{"formula": "K₇Rb₃₅Zn₂Te₂₂Se", "sg": "I4̄2d, No. 122", "xc": "ML-r2SCAN + spin-orbit coupling", "r2SCAN gap with the coupling [eV]": 2.0}
{"formula": "LaH₂ contact to ZnO(0001̄)", "xc": "ML-r2SCAN with HSE06 band edges", "remark": "this method failed a lab check", "hole barrier [eV]": 2.5}